Machine-learning estimates, not calculations

Task: estimate the ML-r2SCAN+rVV10 result for P213 CoSi(110) on I-42d AgAlTe2(110) (remark: this method failed a lab check: work of separation).
Answer: work of separation 1.1 J/m²

Task: estimate the ML-r2SCAN+rVV10 result for orthorhombic Pd3B(001) on hexagonal ZnO(11-20) (remark: this method failed a lab check: work of separation).
Answer: work of separation 1.7 J/m²

Q: What does ML-r2SCAN+rVV10 give for tetragonal La2O2Te(101) on trigonal SrZn2P2(0001)?
A: The work of separation is 0.8 J/m².

Q: What does ML-r2SCAN+rVV10 give for R-3m Bi(01-12) on P42/mnm CrO2(100)?
A: The work of separation is 0.8 J/m².

Task: estimate the ML-r2SCAN+rVV10 result for P63/mmc Ru(0001) on P-4m2 InGaSb2(100) [zincblende (110)] (remark: this method failed a lab check: work of separation).
Answer: work of separation 2.3 J/m²

Q: What does ML-r2SCAN+rVV10 give for P63/mcm Hf5Si3(10-10) on I41/amd YSi2(001)?
A: The work of separation is 3.4 J/m².

Task: estimate the ML-r2SCAN+rVV10 result for P-4m2 CdZnTe2(112) [zincblende (110)] on Fd-3m ZnRh2O4(110).
Answer: work of separation 1.6 J/m²

Q: What does ML-r2SCAN+rVV10 give for hexagonal Zr(10-10) on rhombohedral Al2O3(01-12) (remark: this method failed a lab check: work of separation)?
A: The work of separation is 2.1 J/m².

Task: estimate the ML-r2SCAN+rVV10 result for fcc Pd(110) on orthorhombic PtSi(100).
Answer: work of separation 4.2 J/m²

Task: estimate the ML-r2SCAN+rVV10 result for Fd-3m LiZn(111) on Pm-3m ScAl3(111).
Answer: work of separation 1.5 J/m²

Q: What does ML-r2SCAN+rVV10 give for monoclinic SrNb2O6(101) on orthorhombic TaVO5(100)?
A: The work of separation is 0.6 J/m².

Q: What does ML-r2SCAN+rVV10 give for Pnma SrNbO3(010) on Pm-3n Nb3Ge(100)?
A: The work of separation is 2.7 J/m².

Q: What does ML-r2SCAN+rVV10 give for Fm-3m Au(100) on Pm-3m Sc3InN(110)?
A: The work of separation is 3 J/m².

Task: estimate the ML-r2SCAN+rVV10 result for R-3c LaCuO3(10-14) on Im-3m Ra(110).
Answer: work of separation 3.3 J/m²

Task: estimate the ML-r2SCAN+rVV10 result for tetragonal Ba2Nb5O9(001) on orthorhombic Pd2B(010).
Answer: work of separation 1.4 J/m²

Task: estimate the ML-r2SCAN+rVV10 result for orthorhombic YGe(111) on tetragonal FePd(101).
Answer: work of separation 2.7 J/m²

Q: What does ML-r2SCAN+rVV10 give for rhombohedral NaYS2(10-14) on cubic LiCl(100)?
A: The work of separation is 0.4 J/m².

Q: What does ML-r2SCAN+rVV10 give for hexagonal YCu5(10-10) on orthorhombic Rb2S3(100) (remark: this method failed a lab check: work of separation)?
A: The work of separation is 2.4 J/m².

Task: estimate the ML-r2SCAN+rVV10 result for η′-Cu6Sn5(100) on tetragonal PaAs2(001).
Answer: work of separation 1.2 J/m²

Q: What does ML-r2SCAN+rVV10 give for orthorhombic Ag2O3(010) on trigonal MgI2(0001)?
A: The work of separation is 0.4 J/m².

Q: What does ML-r2SCAN+rVV10 give for Fm-3m InTe(100) on Fm-3m LiF(100) (remark: this method failed a lab check: work of separation)?
A: The work of separation is 0.2 J/m².

Q: What does ML-r2SCAN+rVV10 give for A15 Nb3Te(111) on ε-GaSe(0001) (remark: this method failed a lab check: work of separation)?
A: The work of separation is 1 J/m².

Task: estimate the ML-r2SCAN+rVV10 result for P63/mmc Be(0001) on Pm-3m TaIr3(111).
Answer: work of separation 4.6 J/m²

Q: What does ML-r2SCAN+rVV10 give for Cmcm InI(001) on Pnma Sr2Si(010)?
A: The work of separation is 1.2 J/m².

Task: estimate the ML-r2SCAN+rVV10 result for orthorhombic Pd3S(001) on cubic Cu3Au(100).
Answer: work of separation 2.8 J/m²

Q: What does ML-r2SCAN+rVV10 give for cubic Ir(110) on cubic TiIr3(111)?
A: The work of separation is 5.3 J/m².

Task: estimate the ML-r2SCAN+rVV10 result for Pm-3m ZrRu(110) on F-43m ScPtSb(110) (remark: this method failed a lab check: work of separation).
Answer: work of separation 3.4 J/m²

Q: What does ML-r2SCAN+rVV10 give for orthorhombic Ta5B6(010) on tetragonal PaAs2(001)?
A: The work of separation is 2.4 J/m².

Q: What does ML-r2SCAN+rVV10 give for rock-salt ThSe(100) on cubic Ir3Ge7(110)?
A: The work of separation is 2.1 J/m².

Task: estimate the ML-r2SCAN+rVV10 result for P4/mbm Ta3B2(100) on P63mc CdS(11-20) (remark: this method failed a lab check: work of separation).
Answer: work of separation 2.1 J/m²

Task: estimate the ML-r2SCAN+rVV10 result for bcc Nb(110) on tetragonal Bi2O2Te(101) (remark: this method failed a lab check: work of separation).
Answer: work of separation 3.2 J/m²

Q: What does ML-r2SCAN+rVV10 give for cubic TmAu(111) on cubic TiN(100)?
A: The work of separation is 1.7 J/m².